Estimates from a network trained on simulations for known or invented materials (not simulated directly):

With ML-r2SCAN+U+rVV10, we obtain for VInTe2C2O13 (#100) a predicted band-gap energy of 1.89 eV. Calculations on intermetallic ScNi3Al9 (#155) with ML-DFT-r2SCAN yield a predicted band-gap energy of 0.00 eV. Calculations on intermetallic Sc3LiAu (#11) with ML-DFT-r2SCAN yield a predicted band-gap energy of 0.00 eV. Calculations on intermetallic In6AlRu5 (#71) with ML-DFT-r2SCAN yield a predicted band-gap energy of 0.00 eV.